Approximate values: calculated results with some random noise added.

For the B_Si-Bi_Si complex in diamond cubic elemental silicon, approximate r²SCAN gives the lowest total energy found for defects 4.52 Å apart minus that of the nearest pair in the 0 charge state as about 0.35 eV.
For the Hf_Al-S_N complex in wurtzite aluminium nitride (P63mc, No. 186), the lowest total energy found for defects 4.37 Å apart minus that of the nearest pair in the +2 charge state at the approximate r²SCAN level of theory is about -0.07 eV.
The table lists the approximate r²SCAN lowest total energy found for defects 4.09 Å apart minus that of the nearest pair in the -1 charge state for the C_O-Ta_Hf complex in ordered Hf0.5Zr0.5O2 (Pc, No. 7, long-range-ordered alloy) as 0.89 eV.
Going by approximate r²SCAN, the lowest total energy found for defects 4.52 Å apart minus that of the nearest pair in the +1 charge state for the As_Si-Sn_Si complex in c-elemental silicon should be 0.22 eV.
The entry for the V_Hf-V_O complex in m-hafnium(IV) oxide records the approximate r²SCAN lowest total energy found for defects 3.57 Å apart minus that of the nearest pair in the -2 charge state as 1.67 eV.
Density functional theory with approximate r²SCAN puts the lowest total energy found for defects 4.4 Å apart minus that of the nearest pair in the 0 charge state for the Mg_Si-S_C complex in 4H-carborundum (P63mc, No. 186) at 1.21 eV.
Question: For Cl on S's site next to Ta on Mo's site in 2H-MoS2 (P63/mmc), what is the lowest total energy found for defects 5.08 Å apart minus that of the nearest pair in the 0 charge state in approximate r²SCAN? Answer: about -0.2 eV.
For the C_Si-Ga_Si complex in diamond cubic elemental silicon, we find the approximate r²SCAN lowest total energy found for defects 4.52 Å apart minus that of the nearest pair in the -1 charge state to be 0.48 eV.
For reference, the approximate r²SCAN lowest total energy found for defects 4.77 Å apart minus that of the nearest pair in the +2 charge state for Ti on Hf's site next to a vacancy of O in monoclinic HfO2 (P21/c) is 0.38 eV.
Within approximate r²SCAN, the lowest total energy found for defects 4.6 Å apart minus that of the nearest pair in the -3 charge state for C on O's site next to In on Hf's site in monoclinic HfO2 (P21/c) comes to about -0.10 eV.
